Estimates for ideal, clean interfaces

a NbPd3(001) (I4/mmm)/ScB2(11-20) (P6/mmm) stack was studied in ML-r2SCAN+rVV10, where its work of separation per unit area equals 4.5 J/m^2.
R-3m PtCoO2(01-12) on Pbam PbZrO3(100) was studied in ML-r2SCAN+rVV10 (remark: this method failed a lab check: work of separation), where its work of separation per unit area equals 0.8 J/m^2.
a ThRh3(111) (Pm-3m)/Si(111) (Fd-3m) stack was studied in ML-r2SCAN+rVV10 (remark: this method failed a lab check: work of separation), where its work of separation per unit area equals 3.6 J/m^2.
a BiOBr(001) (P4/nmm)/CuPN2(101) (I-42d) stack was studied in ML-r2SCAN+rVV10, where its work of separation per unit area equals 0.5 J/m^2.
Within ML-r2SCAN+rVV10, a PrMg(100) (Pm-3m)/MoS2(0001) (R3m) stack (remark: this method failed a lab check: work of separation) is found to have a work of separation per unit area of 1.4 J/m^2.
a GdSb(100) (Fm-3m)/MoSi2(001) (I4/mmm) stack was studied in ML-r2SCAN+rVV10, where its work of separation per unit area equals 1.9 J/m^2.
P63/mmc Pt2B(10-10) on I41/amd BaCu2O2(100) was studied in ML-r2SCAN+rVV10 (remark: this method failed a lab check: work of separation), where its work of separation per unit area equals 1.8 J/m^2.
Within ML-r2SCAN+rVV10, an YAg(110) (Pm-3m)/Sr2NI(0001) (R-3m) stack (remark: this method failed a lab check: work of separation) is found to have a work of separation per unit area of 0.4 J/m^2.
an Ir2P(110) (Fm-3m)/GaP(110) (F-43m) stack was studied in ML-r2SCAN+rVV10 (remark: this method failed a lab check: work of separation), where its work of separation per unit area equals 2.6 J/m^2.
Within ML-r2SCAN+rVV10, a CrB(010) (Cmcm)/TbZn(110) (Pm-3m) stack is found to have a work of separation per unit area of 3.9 J/m^2.
a film of Ca(111) on AlPO4(10−12) was studied in ML-r2SCAN+rVV10 (remark: this method failed a lab check: a work of adhesion's change between two substrates), where its interface separation energy equals 1.7 J/m^2.
a LuMg(100) (Pm-3m)/NaMgF3(001) (Pnma) stack was studied in ML-r2SCAN+rVV10 (remark: this method failed a lab check: work of separation), where its work of separation per unit area equals 1 J/m^2.
P63/mmc Er(10-11) on R-3m LaCuO2(01-12) was studied in ML-r2SCAN+rVV10 (remark: this method failed a lab check: work of separation), where its work of separation per unit area equals 2.1 J/m^2.
Within ML-r2SCAN+rVV10, a Sr2NI(0001) (R-3m)/Si(111) (Fd-3m) stack is found to have a work of separation per unit area of 0.7 J/m^2.
a film of Sr(111) on VSi2(0001) was studied in ML-r2SCAN+rVV10 (remark: this method has passed no lab check, and failed one on pairs that react), where its interface separation energy equals 1.5 J/m^2.
a TmMg(110) (Pm-3m)/Nb5Si3(100) (I4/mcm) stack was studied in ML-r2SCAN+rVV10, where its work of separation per unit area equals 2.9 J/m^2.